cubic InP (110) on top of orthorhombic CuTe (001) by ML-r²SCAN+rVV10 (remark: this method failed a lab check) → work of separation 0.29 J/m²
interface of β-(In0.125Ga0.875)2O3 with β-AlGaO3, coherently strained to (010)-oriented β-Al0.75In0.5Ga0.75O3 by an ML model of a dielectric-dependent hybrid + spin-orbit coupling (remark: this method failed a lab check) → hole barrier from the first layer into the second -0.05 eV
Na2NiRhF7 (space group Imma, orthorhombic) by ML-HSE06 hybrid DFT → electronic permittivity 2.29
NiGeSe (space group Pca21, orthorhombic) by ML-r2SCAN meta-GGA → bulk modulus 114 GPa
non-crystalline Ta2O5-doped SiO2 (4.7 mol% Ta2O5) by ML-HSE06 hybrid DFT (remark: a learned potential made the glass) → estimated gap with tail states 5.93 eV
CuScO2 (space group R-3m, rhombohedral) by ML-r2SCAN meta-GGA → electronic permittivity 5.52
amorphous As17Ge18Se60S5 by ML-r²SCAN+rVV10 (remark: a learned potential made the glass) → density 4.12 g/cm³
cubic V3Sn (100) on top of tetragonal Mo5Si3 (100) by ML-r²SCAN+rVV10 (remark: this method failed a lab check) → work of separation 4.40 J/m²
CoCrSe2 (space group Pmm2, orthorhombic) by ML-HSE06 hybrid DFT → estimated band gap 0.21 eV
Hf4NbZnN (space group R-3m) by ML-r2SCAN meta-GGA → energy of formation -0.60 eV per atom
amorphous Sn84In6Al5Ni5 oxide by ML-r²SCAN+rVV10 (remark: a learned potential made the glass) → density 6.46 g/cm³
C7H6N4Mg (space group P-1) by ML-HSE06 hybrid DFT → estimated band gap 4.38 eV
Ba2TiO4 (space group I4/mmm, tetragonal), (001) surface plane, from the bulk band edges by ML-r2SCAN meta-GGA → ionization potential 3.32 eV
Cs3P2I9 (space group P-3m1, trigonal) by ML-HSE06 hybrid DFT → electronic permittivity 5.73
Ca2CrTa2O8 (space group P-1, triclinic), neutral O-site vacancy, O-rich by ML-r²SCAN+U → defect formation energy 6.06 eV
CuPd(110) on Al2SiO5(101) (andalusite structure) by ML-r²SCAN+rVV10 with HSE06 band edges → electron barrier 3.18 eV
Ir2NiB2 (space group Pnnm, orthorhombic), (221) surface plane by an ML model of the study of adsorption in HSE06 (starting from r²SCAN's structures) → adsorption energy of O by HSE06 -0.36 eV
hexagonal WC (10-11) contact to tetragonal Ba2PbO4 (001) by ML-r²SCAN+rVV10 with HSE06 band edges (remark: this method failed a lab check) → electron barrier -0.29 eV
CrSnAsO6 (space group P-31c, trigonal) by ML-r²SCAN+U → estimated band gap 2.10 eV
SrPtIn3 (space group Pnma, orthorhombic) by ML-r2SCAN meta-GGA → plasma frequency 3.68 eV
Ge2SiSe6 (space group C2/c, monoclinic) by ML-HSEsol → energy of formation -0.33 eV per atom
La6TeO12 (space group R-3, rhombohedral), (10-11) surface plane by ML-r2SCAN meta-GGA → surface energy 1.01 J/m²
titanium in cobalt at 850 K by ML-r2SCAN meta-GGA → free energy of segregation to grain boundaries -0.35 eV
Ta7Ru8TlC16 (space group P-1), (100) surface by ML-r2SCAN meta-GGA → surface energy 1.36 J/m²